Surrogate-model predictions

half-Heusler YNiSb(110)/cubic La$_{2}$Hf$_{2}$O$_{7}$(110) | ML-r²SCAN+rVV10 | ideal work of separation 0.96 J/m²
tetragonal Ba$_{2}$ZrO$_{4}$(001)/orthorhombic CuSbS$_{2}$(001) | ML-r²SCAN+rVV10 | ideal work of separation 0.52 J/m²
I4/mmm Mn2Au(103) on Im-3m Mo(110) | ML-r²SCAN+rVV10 | ideal work of separation 4.07 J/m²
hexagonal TaSi$_{2}$(0001)/B2 PrHg(111) | ML-r²SCAN+rVV10 | ideal work of separation 2.44 J/m²
Pm-3m YAg(110) on P63/mcm Ti5Si3(10-10) | ML-r²SCAN+rVV10 | ideal work of separation 2.91 J/m²
face-centered cubic Al(110)/monoclinic Cu$_{6}$Sn$_{5}$(001) | ML-r²SCAN+rVV10 | ideal work of separation 1.91 J/m²
hexagonal SrPd$_{5}$(0001)/cubic TaC(100) | ML-r²SCAN+rVV10 | ideal work of separation 2.93 J/m²
orthorhombic Hf$_{3}$AlN(001)/tetragonal PdHg(101) | ML-r²SCAN+rVV10 | ideal work of separation 2.97 J/m²
anti-ThCr2Si2-type La$_{2}$BiO$_{2}$(101)/γ-Ni(100) | ML-r²SCAN+rVV10 | ideal work of separation 2.2 J/m²
AgMg(110)/Ta-terminated TaN(10$\bar{1}$1) (tungsten carbide structure) interface | ML-r²SCAN+rVV10 (remark: this method has passed no lab check, and failed one on pairs that react) | ideal work of separation 2.77 J/m²
tetragonal Pd$_{4}$S(100)/tetragonal KAgO(101) | ML-r²SCAN+rVV10 (remark: this method failed a lab check: work of separation) | ideal work of separation 1.17 J/m²
Fm-3m TaN(100) on Fm-3m Fe3Si(110) | ML-r²SCAN+rVV10 | ideal work of separation 2.86 J/m²
hexagonal Ti(10$\bar{1}$1)/hexagonal BeO(10$\bar{1}$0) | ML-r²SCAN+rVV10 (remark: this method failed a lab check: work of separation) | ideal work of separation 1.62 J/m²
orthorhombic YAlO$_{3}$(110)/trigonal SrGeTeO$_{6}$(0001) | ML-r²SCAN+rVV10 | ideal work of separation 1.8 J/m²
P63/mmc WB2(0001) on Pm-3m TiIr3(111) | ML-r²SCAN+rVV10 | ideal work of separation 6.01 J/m²
MgCu2-type NdPt$_{2}$(111)/oP$_{10}$-CrB$_{4}$(001) | ML-r²SCAN+rVV10 | ideal work of separation 3.8 J/m²